Estimates, from a fitted model

# ML-estimated band-gap energy [eV]; ML-estimated shear modulus [GPa]; ML-estimated melting point [K]
calcium nickel oxide (Ca0.87Ni0.13O), 4.1, 78, 2400
Li2Mg3(SO3)4 (#2), 6.4, 25.6, 920
thallium barium sulfide (Tl4BaS3), 1.7, 12.2, 1000
barium sodium fluoride (BaNaF3), 10.1, 30.8, 1300
ZnSiSbAs, 1.3, 37.7, 1100
ytterbium aluminum sulfide (YbAlS3), 2.2, 28.9, 1500
HfS0.31Se1.69, 1.3, 25.3, 1600
strontium yttrium rhodium oxide (Sr3YRhO6), 2.6, 65, 2100
Rb2Yb2Tl2Te4S, 1.1, 12.3, 1100
Ba3V2(SO4)4, 2.6, 24.4, 1200
HfTl4S2.4Se1.6, 1.4, 11.5, 940
Fd-3m Al5AgS8, 3.1, 34.3, 1500
SmSnBiO5, 3.0, 61, 1700
Cs3La0.36Sb1.64Cl9, 3.1, 7.1, 930
AgBiCl2.8I1.2, 2.2, 8.3, 610
RhPS, 1.4, 109, 1800
Sr2MgSi1.88Ti0.12O7, 6.0, 47.8, 1900
potassium indium dysprosium sulfide (KIn0.1Dy0.9S2), 3.6, 28.3, 1800
Ba2GaSbS5 (#36), 2.6, 20.5, 1300
AgMnSiO6, 1.2, 24.9, 830
ZnB9N, 2.0, 152, 2100
MoSe0.14S1.86, 1.8, 40.6, 1500
BaSrZnSO6, 5.6, 39.8, 1500
CsTa0.25Nb0.75Se2O7, 4.0, 21.8, 1100